| crystal | space group | system | functional | remark | result |
|---|---|---|---|---|---|
| PtSn<sub>3</sub>Ga<sub>2</sub>Ba<sub>6</sub>O<sub>7</sub> | Cm, monoclinic | - | ML-r²SCAN+rVV10 | - | estimated band gap 0.08 eV |
| HfV5Mo6 | Immm | (101) surface | ML-DFT-PBEsol | - | surface energy 3.04 J/m2 |
| Ibam Ba<sub>2</sub>ZnAs<sub>2</sub> (110) grown on P-3m1 CaMg<sub>2</sub>N<sub>2</sub> (0001) | - | - | ML-r²SCAN+rVV10 | this method failed a lab check | work of separation 0.52 J/m² |
| Pt with I in solid solution (700 K) | - | - | ML-DFT-r2SCAN | - | free energy of segregation to grain boundaries -1.00 eV |
| Pd<sub>7</sub>Bi<sub>12</sub>SnSrBa | P4mm, tetragonal | - | ML-DFT-r2SCAN | - | resistivity at 300 K 60 μΩ cm |
| Cs3NbO(HF2)F5 | C2/c | - | ML-DFT-HSE06 | - | electronic permittivity 2.17 |
| PdSn<sub>6</sub>GaSc<sub>6</sub>Y | P-3m1, trigonal | (0001) slab | ML-DFT-r2SCAN | - | work function 3.99 eV |
| CaMnF6 | R-3 | - | ML-DFT-HSE06 | - | estimated band gap 5.55 eV |
| CSeWBr<sub>2</sub> | P2<sub>1</sub>/c, monoclinic | - | ML-r²SCAN+rVV10 | - | hole mass 2.55 m_e |
| non-crystalline Si<sub>42</sub>As<sub>18</sub>Te<sub>40</sub> | - | - | ML-r²SCAN+D3 | a learned potential made the glass | estimated gap without tail states 1.31 eV |
| Pm-3m KMgF<sub>3</sub> (110)/P3<sub>1</sub>21 Se (10-10) heterostructure | - | - | ML-r²SCAN+rVV10 with HSE06 band edges | - | valence offset (film less substrate) -4.96 eV |
| Sn<sub>4</sub>Zn<sub>7</sub>Sr<sub>3</sub>K<sub>2</sub>As<sub>12</sub> | R3c, rhombohedral | - | ML-r²SCAN and r²SCAN+rVV10 | - | electronic permittivity 12.2 |
| non-crystalline (MgO)<sub>0.616</sub>(Al<sub>2</sub>O<sub>3</sub>)<sub>0.163</sub>(SiO<sub>2</sub>)<sub>0.221</sub> | - | - | ML-DFT-HSE06 | a learned potential made the glass | estimated gap with tail states 4.96 eV |
| NbLi<sub>5</sub>O<sub>5</sub> | C2/m, monoclinic | - | ML-DD-r²SCANH with spin-orbit coupling | - | estimated band gap 5.96 eV |
| InBeSiN<sub>3</sub> | Cc, monoclinic | Ag<sub>In</sub>, in the growth that favours it most | ML-r²SCAN with HSE06 band edges | further charges may be stable | formation energy with Fermi level in mid gap 3.71 eV |
| AuPdSc<sub>2</sub> | Fm-3m, cubic | (100) slab | ML-DFT-r2SCAN | - | adsorption energy of F by r2SCAN -2.83 eV |